Estimated by a model fitted to DFT

Q: What does ML-estimated HSE06 give for the gallium self-interstitial neighboring zirconium incorporated on the gallium sublattice in wurtzite gallium mononitride (P6_3mc) (remark: shallow levels aren't counted)?
A: The (2+/+) double donor level above the valence band is 2.79 eV.

Task: estimate the ML-predicted HSE06 result for hydrogen in an interstitial position neighboring a silicon vacancy in quartz (silicon(IV) oxide) (P3_221) (remark: shallow levels aren't counted).
Answer: (2-/3-) triple acceptor level above the valence band 5.36 eV

Q: What does ML-estimated HSE06 give for hydrogen in an interstitial position neighboring iron incorporated on the hafnium sublattice in monoclinic hafnium dioxide (remark: shallow levels aren't counted)?
A: The (+/0) donor level above the valence band is 0.86 eV.

Q: What does ML-estimated HSE06 give for tin incorporated on the zinc sublattice neighboring scandium incorporated on the zinc sublattice in wurtzite zinc monoxide (remark: shallow levels aren't counted)?
A: The (3+/2+) triple donor level above the valence band is 1.92 eV.

Task: estimate the ML-HSE06 result for tellurium incorporated on the silicon sublattice neighboring chlorine incorporated on the carbon sublattice in 4H-carborundum (P6_3mc) (remark: shallow levels aren't counted).
Answer: (5+/4+) transition level above the valence band 0.25 eV

Task: estimate the ML-HSE06 result for iron in an interstitial position neighboring tellurium incorporated on the nitrogen sublattice in wurtzite aluminium nitride (P6_3mc) (remark: shallow levels aren't counted).
Answer: (2+/+) double donor level above the valence band 2.71 eV

Q: What does surrogate HSE06 give for Fe on Si's site next to Sn on Si's site in beta-Si3N4 (P63/m) (remark: shallow levels aren't counted)?
A: The (-/2-) double acceptor level above the valence band is 3.9 eV.

Task: estimate the ML-predicted HSE06 result for scandium incorporated on the germanium sublattice neighboring gallium incorporated on the silicon sublattice in zinc-blende Si0.5Ge0.5 (an ordered alloy) (remark: shallow levels aren't counted).
Answer: (-/2-) double acceptor level above the valence band 0.46 eV

Q: What does estimated HSE06 give for tin incorporated on the aluminum sublattice neighboring lithium incorporated on the aluminum sublattice in alpha-aluminium oxide (remark: shallow levels aren't counted)?
A: The (-/3-) transition level above the valence band is 6.71 eV.

Q: What does ML-HSE06 give for chromium in an interstitial position neighboring tantalum incorporated on the beryllium sublattice in bromellite (beryllium monoxide) (remark: shallow levels aren't counted)?
A: The (+/0) donor level above the valence band is 6.77 eV.

Q: What does estimated HSE06 give for rhenium incorporated on the zirconium sublattice neighboring fluorine incorporated on the oxygen sublattice in baddeleyite (zirconium oxide) (remark: shallow levels aren't counted)?
A: The (+/0) donor level above the valence band is 4.49 eV.

Task: estimate the surrogate HSE06 result for lithium in an interstitial position neighboring a substitutional selenium atom in diamond cubic elemental silicon (Fd-3m) (remark: shallow levels aren't counted).
Answer: (+/0) donor level above the valence band 1.09 eV

Q: What does ML-predicted HSE06 give for hydrogen in an interstitial position neighboring a substitutional tellurium atom in cubic carbon (C) (Fd-3m) (remark: shallow levels aren't counted)?
A: The (0/-) acceptor level above the valence band is 4.9 eV.

Task: estimate the surrogate HSE06 result for magnesium incorporated on the tin sublattice neighboring chlorine incorporated on the oxygen sublattice in rutile tin(IV) oxide (remark: shallow levels aren't counted).
Answer: (3+/+) transition level above the valence band 0.51 eV

Q: What does ML-estimated HSE06 give for chlorine incorporated on the selenium sublattice neighboring boron incorporated on the tungsten sublattice in 2H-tungsten(IV) selenide (P6_3/mmc) (remark: shallow levels aren't counted)?
A: The (0/-) acceptor level above the valence band is 0.17 eV.

Task: estimate the ML-predicted HSE06 result for tellurium incorporated on the arsenic sublattice neighboring rhenium incorporated on the gallium sublattice in CuAu-I ordered In0.5Ga0.5As (an ordered alloy) (remark: shallow levels aren't counted).
Answer: (2+/+) double donor level above the valence band 0.01 eV

Task: estimate the ML-estimated HSE06 result for Fe on B's site next to interstitial O in h-BN (P63/mmc) (remark: shallow levels aren't counted).
Answer: (-/2-) double acceptor level above the valence band 3.75 eV

Task: estimate the ML-HSE06 result for potassium in an interstitial position neighboring an oxygen vacancy in α-quartz germanium oxide (P3_121) (remark: shallow levels aren't counted).
Answer: (+/-) transition level above the valence band 4.7 eV

Task: estimate the estimated HSE06 result for a hafnium vacancy neighboring germanium incorporated on the silicon sublattice in hafnon (hafnium(IV) silicate) (remark: shallow levels aren't counted).
Answer: (+/0) donor level above the valence band 1.09 eV

Task: estimate the estimated HSE06 result for hydrogen in an interstitial position neighboring niobium incorporated on the zinc sublattice in monoclinic indium gallium zinc oxide (InGaZnO4) (P2/m) (an ordered alloy) (remark: shallow levels aren't counted).
Answer: (3+/2+) triple donor level above the valence band 2.29 eV

Task: estimate the ML-HSE06 result for selenium incorporated on the arsenic sublattice neighboring oxygen incorporated on the arsenic sublattice in zinc-blende gallium monoarsenide (F-43m) (remark: shallow levels aren't counted).
Answer: (2+/0) transition level above the valence band 0.54 eV

Q: What does ML-estimated HSE06 give for the sulfur self-interstitial neighboring strontium incorporated on the tungsten sublattice in 2H-tungsten(IV) sulfide (P6_3/mmc) (remark: shallow levels aren't counted)?
A: The (+/0) donor level above the valence band is 0.16 eV.

Task: estimate the ML-HSE06 result for N on O's site next to Sn on Sc's site in cubic Sc2O3 (Ia-3) (remark: shallow levels aren't counted).
Answer: (0/2-) transition level above the valence band 4.83 eV

Q: What does ML-predicted HSE06 give for silicon incorporated on the hafnium sublattice neighboring fluorine incorporated on the oxygen sublattice in monoclinic ordered Hf0.5Zr0.5O2 (Pc) (an ordered alloy) (remark: shallow levels aren't counted)?
A: The (+/-) transition level above the valence band is 4.86 eV.